Rough figures, taken from calculations and perturbed at random.

Method: approximate r2SCAN with HSE06 band edges; property: hole barrier height; structure: the Hf3Rh5/ZnS (001) contact (remark: this method failed its lab check); value: 2.3 eV.
As for the Y3Ge5/GaN (000-1) contact (remark: this method failed its lab check), the hole barrier height with approximate r2SCAN with HSE06 band edges comes out at 2.64 eV.
For the TiNi/6H-SiC (000-1) contact (remark: this method failed its lab check), approximate r2SCAN with HSE06 band edges gives the hole barrier height as about 1.64 eV.
Checked the approximate r2SCAN with HSE06 band edges hole barrier height for the CoSi2/Si (110) contact and got 0.6 eV.
Approximate r2SCAN+rVV10 with HSE06 band edges | the ZrRu (100)/rhombohedral Ga2O3 (01-12) interface (remark: this method failed a lab check: a barrier's change between two metals on one substrate) | hole barrier height | about 3.16 eV
For the ML TiS3/Mo (111) interface (remark: the sheet didn't stay whole; this method failed a lab check: a barrier's change between two contacts, against spectra), approximate r2SCAN+rVV10 with HSE06 band edges gives the hole barrier height as 1.37 eV.
As for Fm-3m Pd(111) on P-3m1 Ba5Nb4O15(0001) (remark: this method failed a lab check: a barrier's change between two metals on one substrate), the hole barrier height with approximate r2SCAN+rVV10 with HSE06 band edges comes out at 3.2 eV.
The approximate r2SCAN+rVV10 with HSE06 band edges functional places the hole barrier height for monolayer TiS3 on Cu(111) (remark: the sheet didn't stay whole; this method failed a lab check: a barrier's change between two contacts, against spectra) at 0.7 eV.
Applied to the Ni3Si (110)/rhombohedral CuAlO2 (01-12) interface (remark: this method failed a lab check: a barrier's change between two metals on one substrate), approximate r2SCAN+rVV10 with HSE06 band edges gives the hole barrier height as about 1.99 eV.
According to approximate r2SCAN with HSE06 band edges, the hole barrier height for the Sr/GaAs (110) contact (remark: this method failed a lab check: a barrier's change between two contacts on one III–V crystal; this method failed a lab check: a barrier's change between two nitrides or other such compounds on Si or Ge) equals about 0.92 eV.
Question: For amorphous HfO2 covered by Al3Pd (remark: a learned potential made the glass; doubtful), what is the hole barrier height in approximate r2SCAN with HSE06 band edges? Answer: 4.8 eV.
According to approximate r2SCAN with HSE06 band edges, the hole barrier height for the TiRe/SiGe (001) contact (remark: this method failed its lab check) equals 1.24 eV.
For the hole barrier height of the Ti2Pd3/AlN (10-10) contact (remark: this method failed its lab check), approximate r2SCAN with HSE06 band edges yields 3.23 eV.
With exchange and correlation described by approximate r2SCAN with HSE06 band edges, the hole barrier height for amorphous HfO2 covered by crystalline V3NbC4, interfacial oxygen 7 nm⁻² (remark: a learned potential made the glass; doubtful) is about 3.6 eV.
Approximate r2SCAN with HSE06 band edges predicts the hole barrier height for the TiFe2/InAlAs2 (110) contact (remark: this method failed its lab check) to be about 0.94 eV.
The short answer is that the approximate r2SCAN with HSE06 band edges hole barrier height for the ScCo/4H-SiC (000-1) contact (remark: this method failed its lab check) is about 0.77 eV.
What does approximate r2SCAN with HSE06 band edges give for the hole barrier height of In on β-Ga2O3(-201) (remark: this method failed its lab check)? about 3.9 eV.
For the hole barrier height of the ML GaSe/Cd (0001) interface (remark: this method failed a lab check: a barrier's change between two contacts, against spectra), approximate r2SCAN+rVV10 with HSE06 band edges yields about 2.68 eV.
